Estimated by a model fitted to DFT

Cu2O, interstitial B, q = -1, cuprite; estimated r2SCAN; migration barrier: 1.15 eV